A machine-learned model estimated all of the following values to approximate the stated functional; they are not calculations or measurements. Some random noise has been added.

The short answer is that the ML-predicted HSE06 binding energy (neutral pair from neutral constituents, energy released on pairing) for the vacancy-selenium pair (V_Ga–Se_As) in CuAu-I ordered InGaAs2 (an ordered alloy) is 1.2 eV.
With exchange and correlation described by ML-predicted HSE06, the pair binding energy for neutral defects (> 0 is attractive) for a P–Hf defect pair (P_O–Hf_i) in cubic indium sesquioxide is about 1.5 eV.
Method: ML-predicted HSE06; property: binding energy (positive if they attract) (between neutral defects); structure: Ca on Ce's site next to interstitial Ni in ceria (CeO2) (Fm-3m); value: 4.1 eV.
ML-predicted HSE06 binding energy (positive if they attract) (between neutral defects) for interstitial O next to interstitial Pd in rhombohedral LaAlO3 (R-3c): 2.63 eV.
In this work, the binding energy (positive if they attract) (between neutral defects) for the (C_P–As_P) defect complex in zinc-blende InP at the ML-predicted HSE06 level is about 0.2 eV.
In the ML-predicted HSE06 description of Sb on O's site next to Ta on Sc's site in cubic Sc2O3 (Ia-3), the binding energy (positive if they attract) (between neutral defects) is 2.3 eV.
The value we adopt for the ML-predicted HSE06 binding energy (energy released when two neutral defects form a neutral pair) of the nearest-neighbour configuration of a vacancy on the Mo sublattice and Sc substituting for Mo in ML MoS2 is 0.68 eV.
For the binding energy (positive if they attract) (between neutral defects) for Na on Sc's site next to interstitial Co in cubic Sc2O3 (Ia-3), the ML-predicted HSE06 value is 5.63 eV.
The ML-predicted HSE06 number for the binding energy for neutral pair from neutral constituents (positive means attraction) of a substitutional P impurity at the O site next to Ni in an interstitial position in tetragonal germanium oxide is 3.2 eV.
For a S–Cr defect pair (S_i–Cr_Zn) in wurtzite ZnO, the ML-predicted HSE06 binding energy (positive if they attract) (between neutral defects) is about 2.6 eV.
Checked the ML-predicted HSE06 binding energy (positive if they attract) (between neutral defects) for a Sᵢ-Au_Al pair in AlN and got about 2.7 eV.
